Predictions of a model fitted to DFT

ML-r2SCAN and r2SCAN+rVV10 run on Ba4OCl6 (P6_3mc, hexagonal) finished: static dielectric constant = 8
ML-r2SCAN+rVV10 run on melt-quenched amorphous Si20.4La12.6Zr4.1O52.8N10.1 (remark: a learned potential made the glass) finished: formation energy = -3.0 eV/atom